Machine-learning estimates, not calculations

- alpha-quartz SiO2, Sb on Si's site next to Si on O's site: ML-predicted HSE06 binding energy of the neutral pair 3.77 eV
- α-Al2O3 (R-3c), Cd_Al-N_O pair: estimated HSE06 complex binding energy, Cd_Al(-1) + N_O(+1) → Cd_Al–N_O(0) 1 eV